ML-r2SCAN gives Hf3Mn2V6Ag4C6 (C2) a density of states at the Fermi level of 0.443 per eV per atom.

ML-r2SCAN predicts that YNi4Bi (F-43m) has a density of states at the Fermi level of 0.83 per eV per atom.

ML-r2SCAN gives YSc2Cu4Si4 (Immm) a density of states at the Fermi level of 0.194 per eV per atom.

ML-r2SCAN predicts that ordered LaMg0.2Zn0.8 (Cm) has a density of states at the Fermi level of 0.88 per eV per atom.

ML-r2SCAN predicts that SrPd2Ge2 (I4/mmm) has a density of states at the Fermi level of 0.533 per eV per atom.

ML-r2SCAN gives Zn3Si19NiRu16 (C2/m) a density of states at the Fermi level of 0.150 per eV per atom.

ML-r2SCAN gives CrTi4S8 (R-3m) a density of states at the Fermi level of 0.422 per eV per atom.

ML-r2SCAN predicts that MnTiPtIn (I-4m2) has a density of states at the Fermi level of 0.635 per eV per atom.

ML-r2SCAN predicts that Ba6Co2ON6 (R-3) has a density of states at the Fermi level of 0.302 per eV per atom.

ML-r2SCAN predicts that B2Y5Bi2 (P-1) has a density of states at the Fermi level of 0.493 per eV per atom.

ML-r2SCAN predicts that Ba3Au9Zn2 (Immm) has a density of states at the Fermi level of 0.299 per eV per atom.

ML-r2SCAN predicts that Nb14InSn (Cmmm) has a density of states at the Fermi level of 0.98 per eV per atom.

ML-r2SCAN predicts that SrMgCu2Zn (I-4m2) has a density of states at the Fermi level of 0.447 per eV per atom.

ML-r2SCAN gives NiBe3Ga3 (P63/m) a density of states at the Fermi level of 0.226 per eV per atom.

ML-r2SCAN gives Gd5Co3C (P63/mcm) a density of states at the Fermi level of 0.558 per eV per atom.

ML-r2SCAN gives Y2NiZn3Si4 (P-4m2) a density of states at the Fermi level of 0.241 per eV per atom.